Estimates for ideal, clean interfaces

film of cubic Cs$_{2}$GeF$_{6}$(111) on rhombohedral MgPSe$_{3}$(0001) by estimated r²SCAN+rVV10 => work of separation W$_{sep}$ 0.2 J m⁻²
Cmcm TiSi2(021) on I-42d CuBSe2(101) by estimated r²SCAN+rVV10 (remark: this method failed a lab check: work of separation) => work of separation W$_{sep}$ 1.61 J m⁻²
film of orthorhombic Hf$_{3}$AlN(001) on B2 TiRe(110) by estimated r²SCAN+rVV10 => work of separation W$_{sep}$ 4.08 J m⁻²
P6/mmm LaCu2(10-11) on Pnma BaCu2Se2(101) by estimated r²SCAN+rVV10 (remark: this method failed a lab check: work of separation) => work of separation W$_{sep}$ 1.46 J m⁻²
film of hexagonal Ti$_{2}$AlC(0001) on fcc Al(111) by estimated r²SCAN+rVV10 => work of separation W$_{sep}$ 3.63 J m⁻²
film of tetragonal Pd$_{4}$S(110) on tetragonal Ti$_{5}$Te$_{4}$(110) by estimated r²SCAN+rVV10 => work of separation W$_{sep}$ 2.21 J m⁻²
P63/mmc Ta3AlC2(0001) on P-43m Cu3TaS4(110) by estimated r²SCAN+rVV10 (remark: this method failed a lab check: work of separation) => work of separation W$_{sep}$ 2 J m⁻²
film of tetragonal SnO$_{2}$(100) on orthorhombic SrCaGe(001) by estimated r²SCAN+rVV10 => work of separation W$_{sep}$ 2.01 J m⁻²